Approximate values from a learned model for known or invented materials (not first-principles results).

Formula & Symmetry & System & Functional & IP [eV] \\
\hline
AcAs (11-20) & P63mc & - & ML-r²SCAN+rVV10 & 3.71 \\
BaCdV2O7 & Pnma & (001) surface & ML-r²SCAN & 7.00 \\